Surrogate-model predictions

Calculations on Ti migration by the interstitial mechanism in InP [F-43m] (zinc-blende, charge +1) with ML-r²SCAN yield a migration barrier of 1.32 eV.
Calculations on interstitial Sc diffusion in rock-salt magnesia (charge state +3) with ML-predicted r²SCAN yield a migration barrier of 2.29 eV.
With ML-HSE06, we obtain for vacancy-mediated Cl diffusion on the N sublattice in wurtzite gallium(III) nitride (charge state +3) a migration barrier of 4.13 eV.
With surrogate HSE06, we obtain for Ta migration by the interstitial mechanism in CaF2 [Fm-3m] (fluorite-type, charge +5) a migration barrier of 3.31 eV.